Surrogate-model predictions

Crystal & Method & Remark & Result \\
\hline
film of PtTe(0001) on YbHg(111) & estimated r2SCAN+rVV10 & - & interface separation energy 1.6 J m-2 \\
C2/m Pt3Si(110) on P42/mnm IrO2(101) & estimated r2SCAN+rVV10 & - & interface separation energy 2.8 J m-2 \\
R3m MoS2(0001) on Aem2 Bi2TeO5(100) & estimated r2SCAN+rVV10 & - & interface separation energy 0.4 J m-2 \\
film of ThCu₂P₂(0001) on NiBr₂(0001) & estimated r2SCAN+rVV10 & - & interface separation energy 0.4 J m-2 \\
P6422 TaSi2(10-10) on I-42d CuInSe2(110) & estimated r2SCAN+rVV10 & this method failed a lab check: work of separation & interface separation energy 1.7 J m-2 \\
film of Mo₃Si(111) on Sb₂Te(0001) & estimated r2SCAN+rVV10 & - & interface separation energy 2.7 J m-2 \\
film of HfSe₃(001) on Bi₄Si₃O₁₂(110) & estimated r2SCAN+rVV10 & - & interface separation energy 0.2 J m-2 \\
film of Mo(100) on Ta₃AlC₂(0001) & estimated r2SCAN+rVV10 & - & interface separation energy 5.1 J m-2 \\
film of NiSb₂(010) on Ir₂Si(010) & estimated r2SCAN+rVV10 & - & interface separation energy 2.2 J m-2 \\
film of Pa(110) on ZrSi(001) & estimated r2SCAN+rVV10 & - & interface separation energy 3.3 J m-2 \\
film of V₆Si₅(011) on HfSi₂(021) & estimated r2SCAN+rVV10 & - & interface separation energy 2.8 J m-2 \\
Pm-3m KMgH3(100) on I-4 ZnGa2Se4(001) & estimated r2SCAN+rVV10 & - & interface separation energy 1.3 J m-2 \\
film of B₁₃C₂(0001) on ThP(100) & estimated r2SCAN+rVV10 & - & interface separation energy 2.3 J m-2 \\
C2/c SnNb2O6(100) on Cmcm Ta3N5(001) & estimated r2SCAN+rVV10 & - & interface separation energy 1.3 J m-2 \\
film of bcc W(110) on CoF₂(100) & estimated r2SCAN+rVV10 & this method failed a lab check: work of separation & interface separation energy 2 J m-2 \\
Re(0001)/AlPO₄(101̄2) interface & estimated r2SCAN+rVV10 & this method failed a lab check: a work of adhesion's change between two substrates & work of interfacial separation per unit area 1 J m-2 \\